Machine-learning estimates, not calculations

surrogate r2SCAN+rVV10 gives Sr(001) on CaTiO3(100) (orthorhombic perovskite structure) (remark: this method failed a lab check: a work of adhesion's change between two substrates) a work of interfacial separation per unit area of 0.97 J/m².
surrogate r2SCAN+rVV10 gives Au(001) on HfO2(101) (tetragonal zirconia structure) (remark: this method failed a lab check: a work of adhesion's change between two substrates) a work of interfacial separation per unit area of 0.82 J/m².
surrogate r2SCAN+rVV10 gives Fd-3m LaMg2(100) on Fm-3m Cs2GeF6(110) (remark: this method failed a lab check: work of separation) an interface separation energy of 0.59 J/m².
surrogate r2SCAN+rVV10 predicts that a hexagonal MoC (10-10)/3C-Ag (100) junction has an interface separation energy of 2.67 J/m².
surrogate r2SCAN+rVV10 gives P4/nmm LaSF(001) on Fm-3m NaI(100) an interface separation energy of 0.22 J/m².
surrogate r2SCAN+rVV10 gives a film of Zr (0001) on N-ended TaN (11−21) (ε-TaN type) (remark: this method has passed no lab check, and failed one on pairs that react) a work of interfacial separation per unit area of 4.46 J/m².
surrogate r2SCAN+rVV10 predicts that Fm-3m Tl2PtCl6(100) on R-3m BaTiF6(01-12) has an interface separation energy of 0.17 J/m².
surrogate r2SCAN+rVV10 gives a L12 PaIr3 (100)/C15 PrPt2 (111) junction an interface separation energy of 4.48 J/m².
surrogate r2SCAN+rVV10 predicts that a body-centered cubic W (110)/orthorhombic Cu2SnTe3 (010) junction has an interface separation energy of 2.16 J/m².
surrogate r2SCAN+rVV10 predicts that a cubic LaRu2 (100)/simple cubic Po (100) junction has an interface separation energy of 2.21 J/m².
surrogate r2SCAN+rVV10 predicts that a film of Mg (0001) on K2NiF4-type Sr2TiO4 (001) (remark: this method failed a lab check: a work of adhesion's change between two substrates) has a work of interfacial separation per unit area of 0.78 J/m².
surrogate r2SCAN+rVV10 predicts that Fd-3m LaRh2(111) on P4/mmm CoPt(101) has an interface separation energy of 3.23 J/m².
surrogate r2SCAN+rVV10 gives a cubic BaNbO3 (110)/cubic SrHg (100) junction an interface separation energy of 1.22 J/m².
surrogate r2SCAN+rVV10 predicts that Pm-3m LaCd(111) on P63/mmc ZrNi3(0001) has an interface separation energy of 3.27 J/m².
surrogate r2SCAN+rVV10 predicts that an orthorhombic CaTiO3 (010)/B1 NaH (100) junction has an interface separation energy of 0.85 J/m².
surrogate r2SCAN+rVV10 gives a cubic Ba3SnO (100)/MgCu2-type NdPt2 (100) junction an interface separation energy of 2.38 J/m².
surrogate r2SCAN+rVV10 gives Pt3Sn(111) on Nb-ended NbB2(0001) (aluminium diboride structure) (remark: this method has passed no lab check, and failed one on pairs that react) a work of interfacial separation per unit area of 4.93 J/m².
surrogate r2SCAN+rVV10 gives Cmcm Nb2B3(010) on Fm-3m MnS(100) (remark: this method failed a lab check: work of separation) an interface separation energy of 2.1 J/m².
surrogate r2SCAN+rVV10 predicts that P63/mmc Ti2AlN(10-10) on P63/mmc Ru2B3(10-12) has an interface separation energy of 3.93 J/m².
surrogate r2SCAN+rVV10 gives a cubic TbNiSb (110)/t-ZrO2 (101) junction an interface separation energy of 1.39 J/m².
surrogate r2SCAN+rVV10 gives a trigonal CaMg2N2 (10-11)/K2NiF4-type Ba2ZrS4 (001) junction an interface separation energy of 0.55 J/m².
surrogate r2SCAN+rVV10 predicts that a bct In (101)/tetragonal Ga2AsP (001) [zincblende (100)] junction (remark: this method failed a lab check: work of separation) has an interface separation energy of 1.13 J/m².
surrogate r2SCAN+rVV10 predicts that a hexagonal Li3P (10-10)/tetragonal AgYTe2 (101) junction has an interface separation energy of 0.45 J/m².
surrogate r2SCAN+rVV10 gives Pm-3m TmMg(110) on Im-3m K(110) an interface separation energy of 0.7 J/m².